Compound; Symmetry; Method; Remark; Predicted hydrostatic deformation potential of the gap (dE_g/dlnV) [eV]
Al7Ga2Ag7GeS7O40; P21/c; ML-r2SCAN; -; -1.7
C12H7BrN2O2S; P-1; ML-r2SCAN+rVV10; -; 1.4
Sr2NiF6; P42/mnm; ML-r2SCAN+U; -; -1.1
(S8)3(PI3); R3m; ML-r2SCAN+rVV10; -; 1.2
Mg2SnS4; Pbam; ML-r2SCAN; -; 0.0
C7H9Cl2GaN; C2/m; ML-r2SCAN+rVV10; -; 0.9
Na2Ca3PaSe6; C2/m; ML-r2SCAN+rVV10; -; 1.2
Er3CuSnS7; P63; ML-r2SCAN; 4f levels left out; -1.7
Li2GeIrO6; I41/a; ML-r2SCAN; -; 0.6
CaLa2PtO6; P21/c; ML-r2SCAN+rVV10; -; -3.0
AlAg(SO4)2; P21/m; ML-r2SCAN; -; -1.0
AgC2N2F4S; P-1; ML-r2SCAN+rVV10; -; 0.8
KSr3Co4O12; P-1; ML-r2SCAN+U; -; 1.5
LuCrO4; I4122; ML-r2SCAN+U; -; -0.1
cadmium thiogermanate; Cc; ML-r2SCAN; -; -0.9
Sm3Al2Cr9CoO23; P1; ML-r2SCAN+U; 4f levels left out; 0.2
Si16SeS31; C2; ML-r2SCAN; -; 0.4
PdGeS3; C2/m; ML-r2SCAN+rVV10; -; 2.0
Sr2CoF6; P21/c; ML-r2SCAN+U; -; 0.6
Sr2As3AuO8F9; C2/m; ML-r2SCAN; -; -0.1
KMnScS3; P-1; ML-r2SCAN+rVV10; -; 1.9
Cd2Mn(AsO4)2; P-1; ML-r2SCAN+U; -; 0.6
Y2FeCrO6; P21/c; ML-r2SCAN+U; -; 0.6
Hg2ZnTe2S; Cmc21; ML-r2SCAN+rVV10; -; -2.7
C3H10N2SeZn; Pbcm; ML-r2SCAN+rVV10; -; -2.5
FeAs2Te4; C2/m; ML-r2SCAN+rVV10; -; 1.0
PbHo2Te4; P2/m; ML-r2SCAN; 4f levels left out; 3.3
Rb3SrGeF9; C2/c; ML-r2SCAN; -; -3.1
CaAs2O4; I41/a; ML-r2SCAN+U; -; 1.0
Tm2O3; Ia-3; ML-r2SCAN; 4f levels left out; -3.8
B12H10Cl2S2; P21; ML-r2SCAN+rVV10; -; 1.1
BaYCuO3; C2/c; ML-r2SCAN; -; -1.2